Calculated results with some random noise added

| crystal | symmetry | system | functional | remark | result |
|---|---|---|---|---|---|
| monoclinic HfO2 | P21/c | Lu on Hf's site next to Ti on Hf's site | approximate HSE06 | - | +2/+1 level, VBM-referenced -0.13 eV |
| diamond cubic Si | Fd-3m | vacant silicon site beside a Sb_Si substitution | approximate HSE06 | - | transition level above valence band (0/-1) 1.07 eV |
| wurtzite BeO | P63mc | F_O-F_O pair | approximate HSE06 | F_O–F_O(-3) may not be converged | transition level for -2/-3 relative to the VBM 8.46 eV |
| monoclinic ZrO2 | - | Ge_Zr substitutional defect as a nearest neighbour of a single Zr vacancy | approximate HSE06 | Ge_Zr–v_Zr(-4) may not be converged; Ge_Zr–v_Zr(-6) may not be converged | energy of the -4/-6 transition above the valence band top 4.03 eV |
| hexagonal La2O3 | - | Ge_La-O_i pair | approximate HSE06 | - | +3/+2 charge-state transition energy above the VBM 0.75 eV |
| InGaZnO4 | P2/m | substitutional Zn on the Ga site adjacent to the W-on-In substitution, an ordered alloy | approximate HSE06 | - | transition level above valence band (+1/0) 2.54 eV |
| 4H-SiC | P63mc | single F atom replacing C as a nearest neighbour of the Ge_Si substitutional defect | approximate HSE06 | - | thermodynamic 0/-1 level above the valence band 3.15 eV |
| hexagonal BN | - | silicon on the boron site beside boron in place of one nitrogen atom | approximate HSE06 | - | location of ε(0/-1) above the valence band edge 2.79 eV |
| wurtzite AlN | - | B_Al-Zr_Al complex | approximate HSE06 | - | transition level above valence band (+2/+1) -0.11 eV |
| HfZrO4 | Pc | Mg_Hf-Si_Hf complex, an ordered alloy | approximate HSE06 | the host may rearrange around Mg_Hf–Si_Hf(0) | ε(0/-2) above the valence band maximum 1.77 eV |
| rhombohedral LaAlO3 | - | extra, interstitial hydrogen atom beside magnesium replacing an aluminum atom | approximate HSE06 | - | (+1/0) level measured from the valence band maximum -0.44 eV |
| α-Al2O3 | - | Cl-on-O substitution as a nearest neighbour of the Hf-on-Al substitution | approximate HSE06 | - | location of ε(+2/+1) above the valence band edge 5.72 eV |
| wurtzite GaN | - | substitutional C on the Ga site with the Si_Ga substitutional defect as its nearest neighbour | approximate HSE06 | - | transition level above valence band (+2/+1) 2 eV |
| bixbyite In2O3 | Ia-3 | Ge on the In sublattice paired with substitutional N on the O site at nearest-neighbour distance | approximate HSE06 | - | +3/0 level relative to the VBM 2.14 eV |
| α-quartz SiO2 | - | aluminum atom occupying a silicon site | approximate HSE06 | - | +1/0 thermodynamic level (from VBM) 0.01 eV |
| Si2N2O | Cmc21 | Al occupying one Si site with B on the Si sublattice as its nearest neighbour | approximate HSE06 | - | transition level above valence band (0/-1) 0.69 eV |